# Approximate values from a learned model for real and hypothetical materials (not calculations)

With ML-DFT (r2SCAN), we obtain for ZnRe2N4 (Pbcm) (remark: without LO-TO splitting) a top zone-centre optical mode of 864 cm-1.
Calculations on Hg3Cd3Al2B2S12 (R3) with ML-r²SCAN+rVV10 (remark: without LO-TO splitting) yield a top zone-centre optical mode of 735 cm-1.
Calculations on lithium niobite (LiNbO2) with ML-DFT (r2SCAN) (remark: without LO-TO splitting) yield a top zone-centre optical mode of 703 cm-1.
With ML-DFT (r2SCAN), we obtain for HfGd2SrO6 (Cmc21) (remark: without LO-TO splitting) a top zone-centre optical mode of 710 cm-1.
With ML-DFT (r2SCAN), we obtain for Sc13MgH4N17 (Pc) (remark: without LO-TO splitting) a top zone-centre optical mode of 2464 cm-1.
Calculations on MgSrTeO (R3m) with ML-r²SCAN+rVV10 (remark: without LO-TO splitting) yield a top zone-centre optical mode of 518 cm-1.
Calculations on Bi2Sn2Te5 (P2/c) with ML-r²SCAN+rVV10 (remark: without LO-TO splitting) yield a top zone-centre optical mode of 138 cm-1.
With ML-r²SCAN+U+rVV10, we obtain for V2WO7 (P-1) (remark: without LO-TO splitting) a top zone-centre optical mode of 929 cm-1.